Estimated by a model fitted to DFT

wurtzite GaN (space group P63mc), extra, interstitial chromium atom next to an extra, interstitial nitrogen atom by surrogate HSE06 (remark: shallow levels aren't counted) -> +2/+1 level relative to the VBM 1.3 eV
HfO2 (space group P21/c), Bi migration by the interstitial mechanism, monoclinic, charge 0 by estimated r2SCAN -> diffusion barrier 1.97 eV